Values estimated by a neural network for real and hypothetical materials:

We ran ML-r2SCAN+rVV10 on tetragonal GeO2 (100)/orthorhombic Cu2SnTe3 (010) (remark: this method failed a lab check) and found that its work of separation is 0.30 J m⁻².

We ran ML-r2SCAN+rVV10 on Fm-3m HoTe(100) on P21/c LaTaO4(100) (remark: this method failed a lab check) and found that its work of separation is 0.93 J m⁻².

We ran ML-r2SCAN+rVV10 on stannite-type Cu2CdSnTe4 (101)/tetragonal SnO2 (100) (remark: this method failed a lab check) and found that its work of separation is 0.69 J m⁻².

When hexagonal MoC (11-20)/cubic CuCl (110) is calculated with ML-r2SCAN+rVV10 (remark: this method failed a lab check), the work of separation is 1.98 J m⁻².